Estimates, from a fitted model

For each compound: ML-estimated ΔH_f [eV per atom]; ML-estimated characteristic Debye temperature [K]; ML-estimated bulk modulus [GPa]; ML-estimated room-temperature thermal conductivity [W/(m K)]; ML-estimated melting point T_m [K]
Mg3Rh2Se6 | -0.90 257 74 2.4 1435
RbI2 | -1.11 101 9.3 0.58 592
Ca2Sr3Te5 | -1.94 219 38.2 3.3 1904
Be2Pb2Se3O12 | -1.43 301 50.0 1.7 1068
V3Cr2O14 | -1.94 359 36.3 3.3 755
ClF | -0.50 167 7.7 1.8 176
Li14Si19 | -0.17 599 56 5.5 1048
VHg3 (No. 194) | 0.10 145 72 15 853
HfAl1.44Zn1.56 | -0.44 386 108 43 1541
W0.92Nb0.08O2.971 | -2.21 372 91 5.4 1529
H5P | 0.05 231 3.63 3.9 124
GaSn2 | -0.05 201 52 34 439
LiEuSe2 | -1.79 222 47.9 2.0 1460
Li18Fe3NiCl26 | -1.83 327 31.4 1.4 757
Mn3O | -0.83 427 119 7.9 1628
Mo3C2 | -0.15 616 327 23 2608
Mg3Pd2 | -0.57 321 79 75 1178
AlCo2Pt | -0.47 365 225 55 1631
Co2PHO5 | -1.81 429 83 3.4 1214
La2Au17 | -0.31 154 125 33 1387
CaMg3Al8O16 | -3.42 838 186 7.1 2007
BeGa2NiO5 | -2.20 618 206 6.7 1932
Cs6HgS4 | -1.17 117 17.2 0.52 934
Ga2HCl7 | -1.21 156 8.9 1.1 301
La3PI6S3 | -1.60 154 25.6 0.55 1058
Ho3B2Sb2As3 | -0.78 269 85 7.5 1542
As2Se0.3Te2.7 | -0.06 187 36.1 0.9 658
PtBr | -0.21 128 29.7 9 778
Zn2As2S7 | -0.37 243 24.4 1.7 797
GaZn | -0.06 293 68 74 417
HfAl0.81Zn2.19 | -0.39 350 107 38 1454
Cmmm Nb3Ir5 | -0.58 364 287 24 2436